Compound & Space group & Functional & Cohesive energy including spin-orbit coupling [eV atom⁻¹] \\
\hline
Ga$_{4}$In$_{2}$NiSr$_{2}$ & #42 & ML-r²SCAN & 3.03 \\
Ru$_{3}$Ta$_{4}$Se$_{12}$ & #157 & ML-r²SCAN+rVV10 & 5.08 \\
Sn$_{6}$Ni$_{15}$Pr$_{2}$Ce & #147 & ML-r²SCAN & 4.42 \\
PtKRbS$_{2}$ & #74 & ML-r²SCAN+rVV10 & 3.83 \\